At the ML-r²SCAN+rVV10 with HSE06 band edges level, Cs2HgO2(001) contacted by Ni3S2(10-11) (remark: this method failed a lab check) shows an electron injection barrier of 2.77 eV.
At the ML-r²SCAN+rVV10 with HSE06 band edges level, AlInAs2(100) [zincblende (110)] contacted by NbAs2(001) (remark: this method failed a lab check) shows an electron injection barrier of 0.74 eV.
At the ML-r²SCAN+rVV10 with HSE06 band edges level, P6/mmm YSi2(11-20) on Cc Cu2SnS3(010) (remark: this method failed a lab check) shows an electron injection barrier of -0.03 eV.
At the ML-r²SCAN+rVV10 with HSE06 band edges level, SrAs(10-10) contacted by Mo3Si(111) (remark: this method failed a lab check) shows an electron injection barrier of -0.05 eV.
According to ML-r²SCAN+rVV10 with HSE06 band edges, P63/mmc Hf(10-11) on F-43m ErNiSb(100) (remark: this method failed a lab check; 4f levels left out) has an electron injection barrier of 0.16 eV.
At the ML-r²SCAN+rVV10 with HSE06 band edges level, Pm-3m NiAl(110) on I41/amd ScPO4(110) (remark: this method failed a lab check) shows an electron injection barrier of 1.82 eV.
According to ML-r²SCAN+rVV10 with HSE06 band edges, P4/mbm Ta3B2(100) on Ia-3 Pr2O3(100) (remark: this method failed a lab check; 4f levels left out) has an electron injection barrier of 1.00 eV.
At the ML-r²SCAN+rVV10 with HSE06 band edges level, Pm-3m ScPd3(111) on P63mc BeO(10-10) (remark: this method failed a lab check) shows an electron injection barrier of 5.09 eV.
At the ML-r²SCAN+rVV10 with HSE06 band edges level, AgGaSe2(101) contacted by HfSi(110), coincidence cell 3 (remark: this method failed a lab check) shows an electron injection barrier of 0.34 eV.
At the ML-r²SCAN+rVV10 with HSE06 band edges level, Fm-3m Al(110) on I41/amd Mg2NF(001) (remark: this method failed a lab check) shows an electron injection barrier of 1.07 eV.
At the ML-r²SCAN+rVV10 with HSE06 band edges level, Ca2PI(0001) contacted by NdB6(111) (remark: this method failed a lab check; 4f levels left out) shows an electron injection barrier of 0.70 eV.
According to ML-r²SCAN+rVV10 with HSE06 band edges, Y2Hf2O7(110) (Fd-3m) contacted by CoSi2(111) (remark: this method failed a lab check) has an electron injection barrier of 1.55 eV.
According to ML-r²SCAN+rVV10 with HSE06 band edges, P6/mmm LaZn5(10-10) on Pnma SrZnO2(001) (remark: this method failed a lab check) has an electron injection barrier of 0.46 eV.
At the ML-r²SCAN+rVV10 with HSE06 band edges level, Fd-3m SrPd2(100) on F-43m BAs(100) (remark: this method failed a lab check) shows an electron injection barrier of 1.44 eV.
According to ML-r²SCAN+rVV10 with HSE06 band edges, cubic PbTiO3(100) contacted by NiSi(001) (remark: this method failed a lab check) has an electron injection barrier of 0.18 eV.
At the ML-r²SCAN+rVV10 with HSE06 band edges level, WO3(001) contacted by Ti2O(0001) (remark: this method failed a lab check) shows an electron injection barrier of -1.01 eV.
At the ML-r²SCAN+rVV10 with HSE06 band edges level, NaMgAs(001) contacted by CoSi2(111) (remark: this method failed a lab check) shows an electron injection barrier of 1.39 eV.
At the ML-r²SCAN+rVV10 with HSE06 band edges level, Ca2SnO4(010) contacted by Ti2AlN(0001) (remark: this method failed a lab check) shows an electron injection barrier of 0.56 eV.
At the ML-r²SCAN+rVV10 with HSE06 band edges level, hexagonal BN(0001) contacted by TiGe2(111), coincidence cell 2 (remark: this method failed a lab check) shows an electron injection barrier of 3.12 eV.
At the ML-r²SCAN+rVV10 with HSE06 band edges level, CaCd2P2(0001) contacted by Ta6S(10-1) (remark: this method failed a lab check) shows an electron injection barrier of 0.63 eV.
According to ML-r²SCAN+rVV10 with HSE06 band edges, MgO(100) contacted by Zr3AlN(001), coincidence cell 2 (remark: this method failed a lab check) has an electron injection barrier of 2.44 eV.
At the ML-r²SCAN+rVV10 with HSE06 band edges level, SrHfO3(010) contacted by ScRh3(110) (remark: this method failed a lab check) shows an electron injection barrier of 2.21 eV.
According to ML-r²SCAN+rVV10 with HSE06 band edges, AlPO4(10-10) contacted by YbSi2(11-20) (remark: this method failed a lab check) has an electron injection barrier of 0.89 eV.
At the ML-r²SCAN+rVV10 with HSE06 band edges level, InGaSb2(100) [zincblende (110)] contacted by MoSi2(101) (remark: this method failed a lab check) shows an electron injection barrier of -0.23 eV.